Surrogate-model predictions

Crystal, Theory, Remark, Work of separation W_sep [J/m²]
Ag(110) (Fm-3m) deposited on Ti3InN(110) (Pm-3m), ML-r²SCAN+rVV10, -, 3.58
Fm-3m Co2MnAl(100) on I4/mmm Th2N2Te(101), ML-r²SCAN+rVV10, this method failed a lab check: work of separation, 1.69
Pm-3m SrTl(111) on R-3c InF3(01-12), ML-r²SCAN+rVV10, this method failed a lab check: work of separation, 2.86
Ni2Si(100) (Pnma) deposited on LuIr2(110) (Fd-3m), ML-r²SCAN+rVV10, -, 4.57